Surrogate-model predictions

{"compound": "LaPd3(100) (Pm-3m)/Au(110) (Fm-3m) stack", "method": "ML-r²SCAN+rVV10", "separation work [J m⁻²]": 3.1}
{"compound": "Pm-3m RuAl(110) on Pbcn Mo2C(010)", "method": "ML-r²SCAN+rVV10", "separation work [J m⁻²]": 4.5}
{"compound": "V3Sn(100) (Pm-3n)/SrCaSn(100) (Pnma) stack", "method": "ML-r²SCAN+rVV10", "remark": "this method failed a lab check: work of separation", "separation work [J m⁻²]": 1.7}
{"compound": "Bi(0001) (R-3m)/LiO(0001) (P63/mmc) stack", "method": "ML-r²SCAN+rVV10", "remark": "this method failed a lab check: work of separation", "separation work [J m⁻²]": 0.4}
{"compound": "CuSe2(001) (Pnnm)/TaS2(0001) (P63/mmc) stack", "method": "ML-r²SCAN+rVV10", "separation work [J m⁻²]": 0.3}
{"compound": "LuS(100) (Fm-3m)/PtTe(0001) (R-3m) stack", "method": "ML-r²SCAN+rVV10", "separation work [J m⁻²]": 1.2}
{"compound": "HfC(100) (Fm-3m)/KPrO2(10-14) (R-3m) stack", "method": "ML-r²SCAN+rVV10", "remark": "this method failed a lab check: work of separation", "separation work [J m⁻²]": 0.7}
{"compound": "NbP(101) (I41md)/PtSn2(110) (Fm-3m) stack", "method": "ML-r²SCAN+rVV10", "separation work [J m⁻²]": 1.8}
{"compound": "R-3m RbErO2(0001) on R-3m Ba2NF(0001)", "method": "ML-r²SCAN+rVV10", "separation work [J m⁻²]": 0.2}
{"compound": "LuIr2(110) (Fd-3m)/Si2N2O(110) (Cmc21) stack", "method": "ML-r²SCAN+rVV10", "remark": "this method failed a lab check: work of separation", "separation work [J m⁻²]": 2.4}
{"compound": "Ho(10-10) (P63/mmc)/Si2N2O(100) (Cmc21) stack", "method": "ML-r²SCAN+rVV10", "remark": "this method failed a lab check: work of separation", "separation work [J m⁻²]": 3.8}
{"compound": "TiB2(10-11) (P6/mmm)/ScRh3(100) (Pm-3m) stack", "method": "ML-r²SCAN+rVV10", "separation work [J m⁻²]": 5.2}
{"compound": "Cs(100) (Im-3m)/BeO(10-10) (P63mc) stack", "method": "ML-r²SCAN+rVV10", "remark": "this method failed a lab check: work of separation", "separation work [J m⁻²]": 0.5}
{"compound": "La(001) on PbWO4(001) (scheelite structure)", "method": "ML-r²SCAN+rVV10", "remark": "this method failed a lab check: a work of adhesion's change between two substrates", "ideal work of separation (W_sep) [J m⁻²]": 1.6}
{"compound": "NiSi2(111) (Fm-3m)/RbHoO2(10-11) (R-3m) stack", "method": "ML-r²SCAN+rVV10", "remark": "this method failed a lab check: work of separation", "separation work [J m⁻²]": 0.7}
{"compound": "Cu2ZnGeS4(110) (I-42m)/MgSc2S4(110) (Fd-3m) stack", "method": "ML-r²SCAN+rVV10", "separation work [J m⁻²]": 1.4}
{"compound": "AlAs(110) (F-43m)/KErS2(10-14) (R-3m) stack", "method": "ML-r²SCAN+rVV10", "separation work [J m⁻²]": 0.7}
{"compound": "AgScO2(0001) (R-3m)/Ge4As2Te7(0001) (R-3m) stack", "method": "ML-r²SCAN+rVV10", "separation work [J m⁻²]": 1.1}
{"compound": "P-6m2 ZrTe(11-20) on P-1 CaGe2O5(100)", "method": "ML-r²SCAN+rVV10", "remark": "this method failed a lab check: work of separation", "separation work [J m⁻²]": 1.2}
{"compound": "BeS(111)A (F-43m)/LaOF(101) (P4/nmm) stack", "method": "ML-r²SCAN+rVV10", "separation work [J m⁻²]": 1.3}
{"compound": "Ba2CaWO6(110) (I4/m)/NaBr(100) (Fm-3m) stack", "method": "ML-r²SCAN+rVV10", "separation work [J m⁻²]": 0.7}
{"compound": "Na(110)/rock salt-structured TiC(110)", "method": "ML-r²SCAN+rVV10", "remark": "this method has passed no lab check, and failed one on pairs that react", "ideal work of separation (W_sep) [J m⁻²]": 1.5}
{"compound": "Zr2Se(110) (Pnnm)/LaPd3(110) (Pm-3m) stack", "method": "ML-r²SCAN+rVV10", "separation work [J m⁻²]": 3.1}
{"compound": "Pb(111)/rock salt-structured NbC(110)", "method": "ML-r²SCAN+rVV10", "remark": "this method has passed no lab check, and failed one on pairs that react", "ideal work of separation (W_sep) [J m⁻²]": 2}
{"compound": "K2PdCl6(111) (Fm-3m)/CaH2(001) (Pnma) stack", "method": "ML-r²SCAN+rVV10", "separation work [J m⁻²]": 0.8}
{"compound": "NbIr3(100) (Pm-3m)/Zn(10-10) (P63/mmc) stack", "method": "ML-r²SCAN+rVV10", "separation work [J m⁻²]": 4.2}
{"compound": "TaNi3(100) (Pmmn)/Cu(110) (Fm-3m) stack", "method": "ML-r²SCAN+rVV10", "separation work [J m⁻²]": 3.6}
{"compound": "Ag(111) (Fm-3m)/Pd2B(110) (Pnnm) stack", "method": "ML-r²SCAN+rVV10", "separation work [J m⁻²]": 2.1}
{"compound": "Se(10-10) (P3121)/CsO(010) (Immm) stack", "method": "ML-r²SCAN+rVV10", "separation work [J m⁻²]": 0.5}
{"compound": "Yb(111) (Fm-3m)/InOF(100) (Fddd) stack", "method": "ML-r²SCAN+rVV10", "remark": "this method failed a lab check: work of separation", "separation work [J m⁻²]": 3.1}
{"compound": "Pd(111)/TaN(001) (rock salt type)", "method": "ML-r²SCAN+rVV10", "remark": "this method has passed no lab check, and failed one on pairs that react", "ideal work of separation (W_sep) [J m⁻²]": 3.8}
{"compound": "TaP(101) (I41md)/NbN(10-10) (P-6m2) stack", "method": "ML-r²SCAN+rVV10", "separation work [J m⁻²]": 1.9}